formula, space group, case, theory, remark, result
Rb6Sc2V4Ge11C3, "C2/c, monoclinic", "neutral vanadium monovacancy (v_V), V-rich limit", ML-r2SCAN meta-GGA, -, E_f 3.42 eV
Zr3Cd on amorphous silica, -, -, ML-r2SCAN meta-GGA, a learned potential made the glass, unrelaxed work of adhesion 1.41 J/m^2
Y3Zr on amorphous hafnium oxide, -, -, ML-r2SCAN meta-GGA, a learned potential made the glass, unrelaxed work of adhesion 3.88 J/m^2
Sr5BSe2O9F7, "P21/c, monoclinic", -, ML-G0W0 with spin-orbit coupling, -, estimated energy gap 7.88 eV